Estimated by a model fitted to DFT

Compound	Method	Work of separation [J/m²]
cubic Ir(110) with an α-Ti$_{2}$Se(110) overlayer	ML-estimated r²SCAN+rVV10	5.51